Q: What does ML-DFT-r2SCAN give for Hf2ZrN [Pnna]?
A: The imaginary part of the dielectric constant due to interband transitions at 1.5 eV is 23.

Q: What does ML-DFT-r2SCAN give for Sc13Zn6Ga6Fe [P3]?
A: The imaginary part of the dielectric constant due to interband transitions at 1.5 eV is 24.

Q: What does ML-DFT-r2SCAN give for Mg2PtAl3 [R-3m]?
A: The imaginary part of the dielectric constant due to interband transitions at 1.5 eV is 36.

Q: What does ML-DFT-r2SCAN give for Sr2Ga4AgRh [Pnma]?
A: The imaginary part of the dielectric constant due to interband transitions at 1.5 eV is 22.

Task: estimate the ML-DFT-r2SCAN result for NaHf4N5 [R-3m].
Answer: imaginary part of the dielectric constant due to interband transitions at 1.5 eV 7

Task: estimate the ML-DFT-r2SCAN result for BaYFeCu2Au5 [Pmm2].
Answer: imaginary part of the dielectric constant due to interband transitions at 1.5 eV 22

Task: estimate the ML-DFT-r2SCAN result for Y3Hf6Mg2Cu3Ni3 [Pccm].
Answer: imaginary part of the dielectric constant due to interband transitions at 1.5 eV 25

Q: What does ML-r2SCAN+rVV10 give for CaLaS [P3m1]?
A: The imaginary part of the dielectric constant due to interband transitions at 1.5 eV is 11.

Q: What does ML-DFT-r2SCAN give for La2Cr2Si2C [I4/mmm]?
A: The imaginary part of the dielectric constant due to interband transitions at 1.5 eV is 21.

Q: What does ML-DFT-r2SCAN give for Ti2Pd4Au3 [C2/m]?
A: The imaginary part of the dielectric constant due to interband transitions at 1.5 eV is 30.

Q: What does ML-DFT-r2SCAN give for LuPb3 [Pm-3m]?
A: The imaginary part of the dielectric constant due to interband transitions at 1.5 eV is 31.

Task: estimate the ML-DFT-r2SCAN result for Ca3Au4Mg4 [Immm].
Answer: imaginary part of the dielectric constant due to interband transitions at 1.5 eV 19

Q: What does ML-DFT-r2SCAN give for Ca3Cu2Si3 [Cmcm]?
A: The imaginary part of the dielectric constant due to interband transitions at 1.5 eV is 14.

Q: What does ML-DFT-r2SCAN give for Sc5OsP6 [C2/m]?
A: The imaginary part of the dielectric constant due to interband transitions at 1.5 eV is 14.

Task: estimate the ML-DFT-r2SCAN result for Ti4PdAu [P4/mmm].
Answer: imaginary part of the dielectric constant due to interband transitions at 1.5 eV 34

Q: What does ML-r2SCAN+rVV10 give for Y5ZnSe4 [I4/mmm]?
A: The imaginary part of the dielectric constant due to interband transitions at 1.5 eV is 12.

Q: What does ML-DFT-r2SCAN give for Sr2MgAu3Ni4 [P-4m2]?
A: The imaginary part of the dielectric constant due to interband transitions at 1.5 eV is 22.

Task: estimate the ML-DFT-r2SCAN result for Mg4NiPtSi2 [P-6m2].
Answer: imaginary part of the dielectric constant due to interband transitions at 1.5 eV 14

Q: What does ML-DFT-r2SCAN give for Mg8Zn3Cu4AgRh2 [Amm2]?
A: The imaginary part of the dielectric constant due to interband transitions at 1.5 eV is 21.

Q: What does ML-DFT-r2SCAN give for Ba2Mg3GaGe4 [P-4m2]?
A: The imaginary part of the dielectric constant due to interband transitions at 1.5 eV is 10.

Q: What does ML-DFT-r2SCAN give for Hf2Si4Mo6Pt [P3m1]?
A: The imaginary part of the dielectric constant due to interband transitions at 1.5 eV is 31.

Task: estimate the ML-r2SCAN+rVV10 result for Y8BiTe4S3 [I4/m].
Answer: imaginary part of the dielectric constant due to interband transitions at 1.5 eV 9

Task: estimate the ML-DFT-r2SCAN result for Hf3Mg6In3N2O [P4/mbm].
Answer: imaginary part of the dielectric constant due to interband transitions at 1.5 eV 23

Task: estimate the ML-DFT-r2SCAN result for TaCoB2 [Pnma].
Answer: imaginary part of the dielectric constant due to interband transitions at 1.5 eV 29

Task: estimate the ML-DFT-r2SCAN result for Y4Bi2N [I4/mmm].
Answer: imaginary part of the dielectric constant due to interband transitions at 1.5 eV 9

Q: What does ML-DFT-r2SCAN give for Ca3Mg4Al4PdAu4 [R-3m]?
A: The imaginary part of the dielectric constant due to interband transitions at 1.5 eV is 17.

Q: What does ML-DFT-r2SCAN give for Hf3RhB3 [Cmcm]?
A: The imaginary part of the dielectric constant due to interband transitions at 1.5 eV is 24.

Q: What does ML-DFT-r2SCAN give for La5Ni4Sn6Pt4 [P21/m]?
A: The imaginary part of the dielectric constant due to interband transitions at 1.5 eV is 21.

Task: estimate the ML-DFT-r2SCAN result for BeCoMoAu3 [P3c1].
Answer: imaginary part of the dielectric constant due to interband transitions at 1.5 eV 33

Q: What does ML-DFT-r2SCAN give for Ag4Cu3In [R-3m]?
A: The imaginary part of the dielectric constant due to interband transitions at 1.5 eV is 3.4.

Task: estimate the ML-r2SCAN+rVV10 result for SrY2Te3 [Immm].
Answer: imaginary part of the dielectric constant due to interband transitions at 1.5 eV 2.1

Q: What does ML-DFT-r2SCAN give for La12Pt6Sn [Im-3]?
A: The imaginary part of the dielectric constant due to interband transitions at 1.5 eV is 25.